Estimated by a model fitted to DFT

ML-estimated r²SCAN+rVV10 gives P63/mmc Dy(0001) on Fm-3m NbN(100) a work per unit area to separate the interface into two free surfaces of 2.9 J m⁻².

ML-estimated r²SCAN+rVV10 predicts that orthorhombic Ba2ZnAs2(010) on top of orthorhombic phosphorus(010) has a work per unit area to separate the interface into two free surfaces of 0.6 J m⁻².

ML-estimated r²SCAN+rVV10 gives tetragonal Pd4Se(100) on top of B2 TbZn(110) a work per unit area to separate the interface into two free surfaces of 3.69 J m⁻².

ML-estimated r²SCAN+rVV10 gives P42/mnm V8N(110) on Fm-3m GeTe(100) (remark: this method failed a lab check: work of separation) a work per unit area to separate the interface into two free surfaces of 3.46 J m⁻².

ML-estimated r²SCAN+rVV10 predicts that Im-3m W(110) on P63/mmc Ho(0001) has a work per unit area to separate the interface into two free surfaces of 3.64 J m⁻².

ML-estimated r²SCAN+rVV10 predicts that P63/mmc Ti2GaN(0001) on Fm-3m Ir(100) has a work per unit area to separate the interface into two free surfaces of 6.98 J m⁻².

ML-estimated r²SCAN+rVV10 predicts that orthorhombic antiperovskite Ba3GeO(010) on top of cubic iron disulfide (100) has a work per unit area to separate the interface into two free surfaces of 1.12 J m⁻².

ML-estimated r²SCAN+rVV10 predicts that tetragonal tantalum tetratelluride (110) on top of cubic potassium hexachloropalladate(IV) (110) (remark: this method failed a lab check: work of separation) has a work per unit area to separate the interface into two free surfaces of 0.38 J m⁻².

ML-estimated r²SCAN+rVV10 gives C2/c Cu6Sn5(100) on Fm-3m Al(110) a work per unit area to separate the interface into two free surfaces of 1.62 J m⁻².

ML-estimated r²SCAN+rVV10 predicts that hexagonal BaAg5(0001) on top of hexagonal titanium(0001) has a work per unit area to separate the interface into two free surfaces of 3.06 J m⁻².

ML-estimated r²SCAN+rVV10 predicts that F-43m InSb(100) on F-43m YPtSb(100) has a work per unit area to separate the interface into two free surfaces of 1.37 J m⁻².

ML-estimated r²SCAN+rVV10 predicts that R-3c ScBO3(10-11) on P2/c ScNbO4(010) has a work per unit area to separate the interface into two free surfaces of 1.26 J m⁻².

ML-estimated r²SCAN+rVV10 predicts that platinum(111) in contact with molybdenum mononitride (10−11) (remark: this method has passed no lab check, and failed one on pairs that react) has a reversible work per unit area to separate the interface into two free surfaces of 3.68 J m⁻².

ML-estimated r²SCAN+rVV10 predicts that hexagonal zirconium diboride (0001) on top of cubic titanium carbide (100) has a work per unit area to separate the interface into two free surfaces of 3.93 J m⁻².

ML-estimated r²SCAN+rVV10 gives tetragonal CoPt(101) on top of hexagonal Sc5Si3(10-10) a work per unit area to separate the interface into two free surfaces of 4.13 J m⁻².

ML-estimated r²SCAN+rVV10 gives gallium(010) in contact with yttrium monosilicide (010) (remark: this method has passed no lab check, and failed one on pairs that react) a reversible work per unit area to separate the interface into two free surfaces of 1.9 J m⁻².

ML-estimated r²SCAN+rVV10 predicts that hexagonal dihafnium sulfide (0001) on top of cubic CoGa(111) has a work per unit area to separate the interface into two free surfaces of 4.85 J m⁻².

ML-estimated r²SCAN+rVV10 gives hexagonal aluminum diboride (10-12) on top of 2H delafossite silver aluminate (10-10) (remark: this method failed a lab check: work of separation) a work per unit area to separate the interface into two free surfaces of 1.97 J m⁻².

ML-estimated r²SCAN+rVV10 gives monoclinic Pd7Se2(10-1) on top of cubic pyrochlore calcium pyrotantalate (100) (remark: this method failed a lab check: work of separation) a work per unit area to separate the interface into two free surfaces of 1.05 J m⁻².

ML-estimated r²SCAN+rVV10 gives P-6m2 TaN(10-10) on Cmce LaOS(201) (remark: this method failed a lab check: work of separation) a work per unit area to separate the interface into two free surfaces of 1.2 J m⁻².

ML-estimated r²SCAN+rVV10 predicts that face-centered cubic nickel(111) on top of tetragonal strontium peroxide (001) (remark: this method failed a lab check: work of separation) has a work per unit area to separate the interface into two free surfaces of 3.15 J m⁻².

ML-estimated r²SCAN+rVV10 gives tetragonal titanium trialuminide (001) on top of hexagonal zinc(0001) a work per unit area to separate the interface into two free surfaces of 2.52 J m⁻².

ML-estimated r²SCAN+rVV10 gives monoclinic CuAl(11-2) on top of rhombohedral Ca2AsI(10-14) (remark: this method failed a lab check: work of separation) a work per unit area to separate the interface into two free surfaces of 0.99 J m⁻².

ML-estimated r²SCAN+rVV10 predicts that A15 Nb3Au(100) on top of orthorhombic distrontium silicide (001) (remark: this method failed a lab check: work of separation) has a work per unit area to separate the interface into two free surfaces of 1.97 J m⁻².

ML-estimated r²SCAN+rVV10 predicts that L12 PaIr3(100) on top of tetragonal Ca4Sb2O(001) (remark: this method failed a lab check: work of separation) has a work per unit area to separate the interface into two free surfaces of 2.15 J m⁻².

ML-estimated r²SCAN+rVV10 predicts that body-centered cubic niobium(110) on top of cubic bismuth orthosilicate (110) (remark: this method failed a lab check: work of separation) has a work per unit area to separate the interface into two free surfaces of 2.72 J m⁻².

ML-estimated r²SCAN+rVV10 predicts that CsCl-type TiTc(110) on top of α-Al(100) has a work per unit area to separate the interface into two free surfaces of 4.09 J m⁻².

ML-estimated r²SCAN+rVV10 predicts that β-Mn-type Mo3Al2C(110) on top of bcc chromium(110) has a work per unit area to separate the interface into two free surfaces of 3.67 J m⁻².

ML-estimated r²SCAN+rVV10 predicts that P4/nmm ZrSiS(001) on P-3m1 Ge2Sb2Te5(0001) (remark: this method failed a lab check: work of separation) has a work per unit area to separate the interface into two free surfaces of 0.33 J m⁻².

ML-estimated r²SCAN+rVV10 predicts that I4/mcm Ta5Si3(110) on Pm-3m VTc(110) has a work per unit area to separate the interface into two free surfaces of 4.99 J m⁻².

ML-estimated r²SCAN+rVV10 predicts that hexagonal rhenium(10-10) on top of hexagonal thulium(0001) has a work per unit area to separate the interface into two free surfaces of 4.06 J m⁻².

ML-estimated r²SCAN+rVV10 gives I4/mmm TiGa3(112) on Cmcm CaTi2O4(001) a work per unit area to separate the interface into two free surfaces of 1.84 J m⁻².